Machine-learning estimates, not calculations

## cubic yttrium oxide, arsenic–vacancy defect pair (As_O–V_Y)
ML-estimated DFT-HSE06 results
remark: shallow levels aren't counted
transition level above valence band (-3/-4): 4.26 eV